{"compound": "cementite-type Cr3C(010)/orthorhombic cobalt monoboride (210) interface", "method": "ML-r²SCAN+rVV10", "remark": "this method failed a lab check", "work of separation [J/m^2]": 5.64}